Estimated by a model fitted to DFT

orthorhombic BaCO3(100) with an orthorhombic CuTe(001) overlayer by ML-estimated r²SCAN+rVV10 (remark: this method failed a lab check: work of separation) → W_sep 0.26 J/m2
trigonal Ni2In3(10-10) with an orthorhombic Ir2Si(010) overlayer by ML-estimated r²SCAN+rVV10 → W_sep 3.01 J/m2
P4/mmm FePt(101) on Fm-3m Pd(111) by ML-estimated r²SCAN+rVV10 → W_sep 4.28 J/m2
cubic GaN(110) with a MgCu2-type HfMo2(110) overlayer by ML-estimated r²SCAN+rVV10 (remark: this method failed a lab check: work of separation) → W_sep 3.81 J/m2
P-62m TaN(10-10) on R-3c Ti2O3(0001) by ML-estimated r²SCAN+rVV10 → W_sep 3.49 J/m2
tetragonal MoSi2(001) with a face-centered cubic Th(111) overlayer by ML-estimated r²SCAN+rVV10 → W_sep 3.44 J/m2
monoclinic Pd7Se2(001) with an orthorhombic Pd7Se4(010) overlayer by ML-estimated r²SCAN+rVV10 → W_sep 2.22 J/m2
orthorhombic Ca3VN3(100) with a cubic YZn(110) overlayer by ML-estimated r²SCAN+rVV10 (remark: this method failed a lab check: work of separation) → W_sep 1.21 J/m2
tetragonal Sr3Ti2O7(001) with a monoclinic AlNbO4(001) overlayer by ML-estimated r²SCAN+rVV10 → W_sep 0.97 J/m2
F-43m ScPdSb(110) on I-42d AgAlTe2(110) by ML-estimated r²SCAN+rVV10 → W_sep 1.51 J/m2
R-3m BaNiF6(10-10) on Fm-3m LiCl(100) by ML-estimated r²SCAN+rVV10 → W_sep 0.29 J/m2
C49 ZrSi2(010) with a cubic RhSi(100) overlayer by ML-estimated r²SCAN+rVV10 → W_sep 3.15 J/m2
orthorhombic Na2PtO2(010) with a cubic BeS(100) overlayer by ML-estimated r²SCAN+rVV10 → W_sep 1.45 J/m2
Fm-3m PtIn2(111) on I-42m V3S(110) by ML-estimated r²SCAN+rVV10 → W_sep 1.94 J/m2
tetragonal CdZnTe2(100) [zincblende (110)] with a cubic ScPdSb(110) overlayer by ML-estimated r²SCAN+rVV10 → W_sep 1.55 J/m2
interface between Li(110) and La2SiO5(−101) (X1 oxyorthosilicate type) by ML-estimated r²SCAN+rVV10 (remark: this method failed a lab check: a work of adhesion's change between two substrates) → W_sep 0.94 J/m2
rhombohedral Ga2O3(0001) with a hexagonal Co(10-11) overlayer by ML-estimated r²SCAN+rVV10 (remark: this method failed a lab check: work of separation) → W_sep 1.68 J/m2
CrB-type NiB(010) with a cubic ZrC(100) overlayer by ML-estimated r²SCAN+rVV10 → W_sep 2.5 J/m2
P2/c ScTaO4(110) on I-42d CuGaS2(110) by ML-estimated r²SCAN+rVV10 → W_sep 1.01 J/m2
cubic BeSe(110) with a trigonal GeO2(10-11) overlayer by ML-estimated r²SCAN+rVV10 → W_sep 0.69 J/m2
interface between Ba(110) and Y2Si2O7(111) (thortveitite type) by ML-estimated r²SCAN+rVV10 (remark: this method failed a lab check: a work of adhesion's change between two substrates) → W_sep 0.94 J/m2
hexagonal Tm(10-11) with a tetragonal Hf3Si2(110) overlayer by ML-estimated r²SCAN+rVV10 → W_sep 3.32 J/m2
cubic CoAl(110) with a hexagonal PtSn(10-10) overlayer by ML-estimated r²SCAN+rVV10 → W_sep 2.57 J/m2
body-centered cubic K(110) with an antifluorite Rh2P(110) overlayer by ML-estimated r²SCAN+rVV10 → W_sep 1.23 J/m2